Compound & Functional & Remark & ΔVT [V] \\
\hline
amorphous SiO2/HfO2 stack with an oxide layer whose cations are 75% tungsten and 25% magnesium & ML-r2SCAN meta-GGA & a learned potential made the glass; this method failed a lab check; the HfO2 is largely crystalline & -0.194 \\
amorphous SiO2/HfO2 stack with an oxide layer whose cations are 75% holmium and 25% gallium & ML-r2SCAN meta-GGA & a learned potential made the glass; this method failed a lab check; the HfO2 is largely crystalline & -0.265 \\
amorphous SiO2/HfO2 stack with an oxide layer whose cations are 50% polonium and 50% thulium & ML-r2SCAN meta-GGA & a learned potential made the glass; this method failed a lab check; the HfO2 is largely crystalline & -0.720 \\
amorphous SiO2/HfO2 stack with an oxide layer whose cations are 50% vanadium and 50% thulium & ML-r2SCAN meta-GGA & a learned potential made the glass; this method failed a lab check; the HfO2 is largely crystalline & -0.135 \\
amorphous SiO2/HfO2 with a dipole layer of Th oxide (10.9×10¹⁴ cations/cm²) & ML-r2SCAN meta-GGA & a learned potential made the glass; this method failed a lab check; the HfO2 is largely crystalline & -0.413 \\
amorphous SiO2/HfO2 with an oxide layer of 50% Ba and 50% Yb, at 3.6×10¹⁴ cations/cm² & ML-r2SCAN meta-GGA & a learned potential made the glass; this method failed a lab check; the HfO2 is largely crystalline & -0.917 \\
amorphous SiO2/HfO2 stack with an oxide layer whose cations are 75% lanthanum and 25% zirconium & ML-r2SCAN meta-GGA & a learned potential made the glass; this method failed a lab check; the HfO2 is largely crystalline & -0.522 \\
amorphous SiO2/HfO2 stack with an oxide layer whose cations are 50% cerium and 50% thorium & ML-r2SCAN meta-GGA & a learned potential made the glass; this method failed a lab check; the HfO2 is largely crystalline & -0.456 \\
amorphous SiO2/HfO2 stack with an oxide layer whose cations are 50% yttrium and 50% strontium & ML-r2SCAN meta-GGA & a learned potential made the glass; this method failed a lab check; the HfO2 is largely crystalline & -0.843 \\
amorphous SiO2/HfO2 stack with an oxide layer whose cations are 75% strontium and 25% samarium & ML-r2SCAN meta-GGA & a learned potential made the glass; this method failed a lab check; the HfO2 is largely crystalline & -1.026 \\
amorphous SiO2/HfO2 stack with an oxide layer whose cations are 75% aluminum and 25% scandium & ML-r2SCAN meta-GGA & a learned potential made the glass; this method failed a lab check; the HfO2 is largely crystalline & 0.070 \\
amorphous SiO2/HfO2 stack with an oxide layer whose cations are 75% magnesium and 25% radium & ML-r2SCAN meta-GGA & a learned potential made the glass; this method failed a lab check; the HfO2 is largely crystalline & -0.616 \\
amorphous SiO2/HfO2 stack with an oxide layer whose cations are 75% ytterbium and 25% holmium & ML-r2SCAN meta-GGA & a learned potential made the glass; this method failed a lab check; the HfO2 is largely crystalline & -0.289 \\
amorphous SiO2/HfO2 stack with an oxide layer whose cations are 75% tellurium and 25% niobium & ML-r2SCAN meta-GGA & a learned potential made the glass; this method failed a lab check; the HfO2 is largely crystalline & -0.803 \\
amorphous SiO2/HfO2 stack with an oxide layer whose cations are 75% boron and 25% uranium & ML-r2SCAN meta-GGA & a learned potential made the glass; this method failed a lab check; the HfO2 is largely crystalline & -0.265 \\
amorphous SiO2/HfO2 stack with an oxide layer whose cations are 75% actinium and 25% calcium & ML-r2SCAN meta-GGA & a learned potential made the glass; this method failed a lab check; the HfO2 is largely crystalline & -0.688 \\
amorphous SiO2/HfO2 stack with an oxide layer whose cations are 50% germanium and 50% zirconium & ML-r2SCAN meta-GGA & a learned potential made the glass; this method failed a lab check; the HfO2 is largely crystalline & -0.083 \\
amorphous SiO2/HfO2 with an oxide layer of 50% Tb and 50% U, at 3.6×10¹⁴ cations/cm² & ML-r2SCAN meta-GGA & a learned potential made the glass; this method failed a lab check; the HfO2 is largely crystalline & -0.199 \\
amorphous SiO2/HfO2 stack with an oxide layer whose cations are 75% titanium and 25% lutetium & ML-r2SCAN meta-GGA & a learned potential made the glass; this method failed a lab check; the HfO2 is largely crystalline & -0.063 \\
amorphous SiO2/HfO2 with an oxide layer of 75% Sc and 25% B & ML-r2SCAN meta-GGA & a learned potential made the glass; this method failed a lab check; the HfO2 is largely crystalline & -0.127 \\
amorphous SiO2/HfO2 with an oxide layer of 50% B and 50% Ti, at 3.6×10¹⁴ cations/cm² & ML-r2SCAN meta-GGA & a learned potential made the glass; this method failed a lab check; the HfO2 is largely crystalline & -0.112 \\
amorphous SiO2/HfO2 stack with an oxide layer whose cations are 75% protactinium and 25% barium & ML-r2SCAN meta-GGA & a learned potential made the glass; this method failed a lab check; the HfO2 is largely crystalline & -0.457 \\
amorphous SiO2/HfO2 stack with an oxide layer whose cations are 50% dysprosium and 50% thulium & ML-r2SCAN meta-GGA & a learned potential made the glass; this method failed a lab check; the HfO2 is largely crystalline & -0.316 \\
amorphous SiO2/HfO2 stack with an oxide layer whose cations are 75% thorium and 25% scandium & ML-r2SCAN meta-GGA & a learned potential made the glass; this method failed a lab check; the HfO2 is largely crystalline & -0.336 \\
amorphous SiO2/HfO2 with an oxide layer of 50% Lu and 50% Pr & ML-r2SCAN meta-GGA & a learned potential made the glass; this method failed a lab check; the HfO2 is largely crystalline & -0.432 \\
amorphous SiO2/HfO2 with an oxide layer of 50% Y and 50% Ta & ML-r2SCAN meta-GGA & a learned potential made the glass; this method failed a lab check; the HfO2 is largely crystalline & -0.194 \\
amorphous SiO2/HfO2 stack with an oxide layer whose cations are 75% phosphorus and 25% holmium & ML-r2SCAN meta-GGA & a learned potential made the glass; this method failed a lab check; the HfO2 is largely crystalline & -0.399 \\
amorphous SiO2/HfO2 stack with an oxide layer whose cations are 75% sodium and 25% neodymium & ML-r2SCAN meta-GGA & a learned potential made the glass; this method failed a lab check; the HfO2 is largely crystalline & -1.378 \\
a-SiO2/(Ga,Nb)Ox/a-HfO2 (interlayer with Ga:Nb = 50:50 and 3.6×10¹⁴ cations cm⁻²) & ML-r2SCAN meta-GGA & a learned potential made the glass; this method failed a lab check; the HfO2 is largely crystalline & 0.001 \\
amorphous SiO2/HfO2 stack with an oxide layer whose cations are 75% strontium and 25% vanadium & ML-r2SCAN meta-GGA & a learned potential made the glass; this method failed a lab check; the HfO2 is largely crystalline & -0.917 \\
amorphous SiO2/HfO2 with an oxide layer of 75% Tc and 25% Th & ML-r2SCAN meta-GGA & a learned potential made the glass; this method failed a lab check; the HfO2 is largely crystalline & -0.233 \\
amorphous SiO2/HfO2 stack with an oxide layer whose cations are 75% polonium and 25% tantalum & ML-r2SCAN meta-GGA & a learned potential made the glass; this method failed a lab check; the HfO2 is largely crystalline & -0.865 \\